{"formula": "La3AgSnTe7", "sg": "P63, hexagonal", "xc": "ML-r2SCAN+rVV10", "shear modulus [GPa]": 21}
{"formula": "Li3MgMnAl3O8", "sg": "R-3m, rhombohedral", "xc": "ML-r2SCAN+U", "shear modulus [GPa]": 106}